| compound | space group | system | theory | remark | result |
|---|---|---|---|---|---|
| Br8 Cl3 Cs8 F2 Ga2 Hf1 | #12 | - | ML-r2SCAN+rVV10 | - | predicted VBM–CBM gap 1.37 eV |
| a-Y$_{14.9}$La$_{12.3}$Si$_{6.3}$Ta$_{3.7}$O$_{62.8}$ | - | - | ML-r²SCAN | a learned potential made the glass | predicted band gap including tail states 4.19 eV |
| K4Am3Co3Ag6PdO22 | C2/m | - | ML-r²SCAN | - | predicted VBM–CBM gap 0.12 eV |
| Ho3 In1 O14 Pb4 | #166 | - | ML-r²SCAN | - | shear modulus 77 GPa |
| fcc Cu(111) grown on L12 ThRh$_3$(100) | - | - | ML-r2SCAN+rVV10 | this method failed a lab check | work of separation W$_{sep}$ 3.85 J m⁻² |
| Mo1 O3 | #62 | - | ML-HSE06 | - | optical dielectric constant 4.74 |
| B1 Ru1 Se1 | #62 | - | ML-r²SCAN | - | predicted VBM–CBM gap 0.00 eV |
| CaPd3In2 | P6/mmm | - | ML-r²SCAN | - | unscreened plasma frequency 5.20 eV |
| As2 Cu1 Ga3 Se2 | #115 | magnesium substitutional on gallium | ML-r2SCAN with HSE06 band edges | further charges may be stable | transition level ε(0/−) measured from the VBM 0.04 eV |
| ordered Ac$_2$MgSi$_{0.75}$Ge$_{0.25}$N$_4$ | #62 | - | ML-HSE06 | - | predicted VBM–CBM gap 2.49 eV |
| Ba2 Cu1 Pt2(001) slab | #71 | - | an ML model of the study of adsorption in HSE06 (starting from r2SCAN's structures) | - | HSE06 ΔE$_{ads}$(O) -0.49 eV |
| Zn$_{0.0625}$Cd$_{0.3125}$Mg$_{0.625}$S/ZnSe$_{0.8125}$Te$_{0.1875}$ heterojunction (substrate: Ge(110)) | - | - | ML-HSE06+SOC | this method failed a lab check | conduction band step from the first layer to the second layer 0.04 eV |
| a-HfO$_2$/largely disordered LaW interface, interfacial oxygen 4.5 nm⁻² | - | - | ML-r²SCAN | a learned potential made the glass; this method failed a lab check | gate electrode EWF 3.28 eV |
| As1 Ca1 Cs1 | #129 | calcium vacancy hopping, path: the easiest | ML-HSE06 on a learned potential's paths | - | migration barrier 0.78 eV |
| Ge1 Hf3 La1 O11 P1 Sr3 | #1 | oxygen antisite on the phosphorus site | ML-DD-RSH-CAM | further charges may be stable | transition level ε(+/0) measured from the VBM 1.94 eV |
| Al1 F6 K2 Li1 | #2 | - | ML-r²SCAN | - | m$_h$* 10.6 m₀ |